ML estimates for real and hypothetical materials (not calculations).

| Crystal | Theory | Remark | Conduction offset (film less substrate) [eV] |
|---|---|---|---|
| BaCu2O2(001) (I41/amd) with a BaB2O4(11-20) (R3c) overlayer | ML-r2SCAN+rVV10 with HSE06 band edges | - | 1.38 |
| MnO2(100) (P42/mnm) with a C(100) (Fd-3m) overlayer | ML-r2SCAN+rVV10 with HSE06 band edges | - | 4.14 |
| K2MgH4(001) (I4/mmm) with a HoAuSn(100) (F-43m) overlayer | ML-r2SCAN+rVV10 with HSE06 band edges | 4f levels left out | -1.30 |
| Ar(100) (Fm-3m) with a Rb2Se(110) (Fm-3m) overlayer | ML-r2SCAN+rVV10 with HSE06 band edges | - | -0.98 |
| CuInSe2(110) (I-42d) with a Gd3GaO6(110) (Cmc21) overlayer | ML-r2SCAN+rVV10 with HSE06 band edges | 4f levels left out | 2.38 |
| InGaN2(110) (Pmc21) [wurtzite (10-10)] with a CaH2(001) (Pnma) overlayer | ML-r2SCAN+rVV10 with HSE06 band edges | - | 1.72 |
| RuSb2(010) (Pnnm) with a BaSrTi2O6(100) (I4mm) [perovskite (110)] overlayer | ML-r2SCAN+rVV10 with HSE06 band edges | - | 0.20 |
| TiO2(112) (I41/amd) with an YFeO3(001) (Pnma) overlayer | ML-r2SCAN+rVV10 with HSE06 band edges | - | 0.74 |
| CuAlO2(01-12) (R-3m) with an AgIn5Se8(001) (P-42m) overlayer, fit 2 | ML-r2SCAN+rVV10 with HSE06 band edges | - | -2.40 |
| Imma Ca3GeO(121) on Fm-3m BaO(100) | ML-r2SCAN+rVV10 with HSE06 band edges | - | 0.90 |
| MgAs4(100) (P41212) with a ZnO2H2(010) (P212121) overlayer | ML-r2SCAN+rVV10 with HSE06 band edges | - | 0.38 |
| Ibam SiSe2(010) on Imma MgB7(010) | ML-r2SCAN+rVV10 with HSE06 band edges | - | -0.85 |
| P42/nmc ZrO2(101) on Pnma La2TiO5(001) | ML-r2SCAN+rVV10 with HSE06 band edges | - | 0.43 |
| InSb(110) (F-43m) with a TlBr(110) (Pm-3m) overlayer | ML-r2SCAN+rVV10 with HSE06 band edges | - | 0.04 |
| F-43m LiZnN(110) on Fm-3m SnTe(100), fit 4 | ML-r2SCAN+rVV10 with HSE06 band edges | - | 0.40 |
| R-3 MgPSe3(0001) on Fm-3m Xe(100) | ML-r2SCAN+rVV10 with HSE06 band edges | - | -2.63 |
| Si(110) (Fd-3m) with a Sr2Ta2O7(010) (Cmcm) overlayer | ML-r2SCAN+rVV10 with HSE06 band edges | - | -0.48 |
| LiH(100) (Fm-3m) with a BaSnO3(100) (Pm-3m) overlayer | ML-r2SCAN+rVV10 with HSE06 band edges | - | -2.87 |
| La2O3(0001) (P-3m1) with an InGaZnO4(11-20) (R3m) overlayer | ML-r2SCAN+rVV10 with HSE06 band edges | - | -2.47 |
| I-42d AgInSe2(110) on P42/nmc HfO2(100) | ML-r2SCAN+rVV10 with HSE06 band edges | - | -2.76 |
| RbN3(112) (I4/mcm) with a Sr4P2O(101) (I4/mmm) overlayer | ML-r2SCAN+rVV10 with HSE06 band edges | - | -0.65 |
| MgSc2S4(100) (Fd-3m) with a Zn2SiO4(11-20) (R-3) overlayer | ML-r2SCAN+rVV10 with HSE06 band edges | - | 0.57 |
| CdO(100) (Fm-3m) with a KH(100) (Fm-3m) overlayer | ML-r2SCAN+rVV10 with HSE06 band edges | - | 2.87 |
| P-3m1 CaMg2N2(0001) on Fd-3m Ge(110) | ML-r2SCAN+rVV10 with HSE06 band edges | - | 1.75 |